Please note that all values here are machine-learned estimates of the indicated method's results, not actual calculations or measurements. Some random noise has been added.

ML-DFT-r2SCAN puts the work of separation for the Cr(110)/TiB(101) interface with S at a coverage of 2/3 ML (remark: not checked against measurements) at about 1.5 J/m^2.
The interfacial work of separation (both surfaces relaxed, impurity retained by the one that binds it more strongly) for an interface holding a sheet density of 1.0e15 Cl atoms per cm² between Na(110) and polar orthorhombic hafnia-type ZrO2(210) (remark: this method failed a lab check: a work of adhesion's change between two substrates), according to ML-r2SCAN+rVV10, is 0.99 J/m^2.
Method: ML-r2SCAN+rVV10; property: relaxed separation work; structure: AgMg(110) in contact with bixbyite-type In2O3(110) across an interface containing 2.1e14 Cl atoms per square centimetre (remark: this method failed a lab check: a work of adhesion's change between two substrates); value: 1.6 J/m^2.
The relaxed work of separation for the Os(0001)/PtCoO2(01-12) junction incorporating 4.3 atoms/nm² of S (remark: this method has passed no lab check, and failed one on pairs that react), according to ML-r2SCAN+rVV10, is about 0.8 J/m^2.
Our ML-DFT-r2SCAN estimate of the work of separation after relaxation for the Ru(0001)/Pd-terminated PdCoO2(0001) stack with 4.2 atoms of C per square nanometre between the layers (remark: not checked against measurements) is 4.2 J/m^2.
Within ML-DFT-r2SCAN, the relaxed work of separation for an overlayer of Au(111) on C49-type TiSi2(001) with 6.7 atoms of P per square nanometre at the buried interface (remark: not checked against measurements) comes to 1.01 J/m^2.
We consider Ta-terminated tungsten carbide-type TaN(10-11) covered first with 1.4e15 S atoms per square centimetre and then with Co(0001) (remark: not checked against measurements), for which the ML-DFT-r2SCAN relaxed separation work (lower of the values for leaving the impurity on the film or on the substrate) is 2.1 J/m^2.
As for an overlayer of Cr(110) on β-silicon nitride-type Si3N4(10-10) with 13.6 atoms of Zr per square nanometre at the buried interface (remark: this method failed its lab check), the interfacial work of separation (both surfaces relaxed, impurity retained by the one that binds it more strongly) with ML-r2SCAN+rVV10 comes out at about 3.4 J/m^2.
For the film-substrate work of separation (including relaxation, with the impurity remaining on the surface where it is more stable) for an interface holding N at a dose of 1.0e15 cm^-2 between K(110) and B-terminated Ta2B(001) (remark: not checked against measurements), the ML-DFT-r2SCAN value is 1.3 J/m^2.
For an overlayer of Cu3Au(111) on IrO2(110) with 1/3 ML of Cl at the buried interface (remark: not checked against measurements), the interfacial work of separation (both surfaces relaxed, impurity retained by the one that binds it more strongly) expected from ML-DFT-r2SCAN is 0.6 J/m^2.
For the Ca(111)/Ti-terminated Ti2AlC(0001) interface with 4.1e14 atoms/cm² of S (remark: not checked against measurements), the relaxed work of separation (impurity left on the energetically preferred surface) at the ML-DFT-r2SCAN level of theory is about 1.92 J/m^2.
For reference, the ML-r2SCAN+rVV10 relaxed interfacial work of separation for O-terminated PtCoO2(0001) coated with Au(111), with 2.1e14 H atoms per square centimetre at the boundary (remark: this method has passed no lab check, and failed one on pairs that react) is 1.1 J/m^2.
